{"formula": "TiSe/diamond(001) stack", "xc": "ML-r2SCAN", "specific interfacial energy [J/m^2]": 3.9}
{"formula": "ZrIr2/β-Ga2O3(100) stack", "xc": "ML-r2SCAN", "specific interfacial energy [J/m^2]": -0.5}